A fitted model's guesses for real and hypothetical materials (not calculations):

With ML-r2SCAN+rVV10, we obtain for Sr2LaSb4IrPd2 (space group R3m) a G-modulus of 27.6 GPa.
Calculations on Sn2O (space group Imma, orthorhombic) with ML-r2SCAN+U yield a G-modulus of 11.9 GPa.